1. magnesium zinc molybdenum carbide (Mg3Zn3Mo11C2) (space group C2/m): ML-r2SCAN E_form -0.02 eV per atom
2. strontium aluminum zirconium telluride (SrAl2Zr2Te8) (space group P-3c1): ML-r2SCAN direction-averaged phonon thermal conductivity of the isotopically pure crystal at room temperature from the Boltzmann transport equation with r2SCAN 1.48 W/m-K
3. Bi4Se3 (0001)/Mn3Ga (001) interface: ML-r²SCAN+rVV10 (remark: this method failed a lab check) work of separation W_sep 1.91 J/m²
4. amorphous Hf60Al32Ti5Zr3 oxide: ML-r²SCAN+rVV10 (remark: a learned potential made the glass) material density 7.50 g cm⁻³